formula & space group & method & constringence \\
\hline
Ge5Na8O14 & P-1 & ML-r²SCAN shifted to the HSE06 gap & 44.7 \\